{"formula": "CuGaGe2P4", "sg": "Pca21", "xc": "ML-HSE06", "predicted energy band gap [eV]": 1.25}
{"formula": "InAlP₂(001) with a HfGa₃ overlayer", "xc": "ML-r2SCAN", "specific interface energy γi [J/m^2]": 0.59}
{"formula": "tetragonal BeCN₂", "sg": "#122", "case": "Li_Be", "xc": "ML-r²SCAN with HSE06 band edges", "remark": "further charges may be stable", "E(0/−) - E_VBM [eV]": 1.27}
{"formula": "tetragonal CoSr₂AsN", "sg": "#123", "case": "V_N⁰, in the nitrogen-rich limit", "xc": "ML-r2SCAN", "formation energy [eV]": 2.77}